Rough figures, taken from calculations and perturbed at random

At the approximate HSE06 level, one Ba atom in place of a host Hf atom as a nearest neighbour of the Ta-on-Hf substitution in monoclinic HfO2 shows a -1/-2 transition level relative to the CBM (downward) of 0.52 eV. According to approximate HSE06, a single F interstitial and Be at a site normally held by Ga on neighbouring sites in wurtzite GaN (P63mc) (remark: Be_Ga–F_i can rearrange into a lower defect) has a -1/-2 thermodynamic level below the CBM of 0.71 eV.